Estimated by a model fitted to DFT

According to ML-predicted hybrid DFT (HSE06), a pair made of a manganese dopant on a carbon site and an oxygen dopant on a carbon site in 4H-SiC has a binding energy (positive if they attract) (Mn_C(-1) + O_C(0) → Mn_C–O_C(-1)) of 1.38 eV.

According to ML-hybrid DFT (HSE06), a pair made of silver on a lattice site and selenium on a lattice site in diamond cubic Si (Fd-3m) has a binding energy (positive if they attract) (Fermi level at the conduction band's bottom) of 2.04 eV.

At the ML-hybrid DFT (HSE06) level, a pair made of an arsenic dopant on an oxygen site and an indium dopant on a hafnium site in monoclinic HfO2 (P2_1/c) shows a binding energy (positive if they attract) (As_O(+1) + In_Hf(-1) → As_O–In_Hf(0)) of 0.74 eV.

At the estimated DFT (r2SCAN) level, Re migration by the interstitial mechanism in GaN (P63mc) (wurtzite, charge +4) shows a migration barrier of 1.73 eV.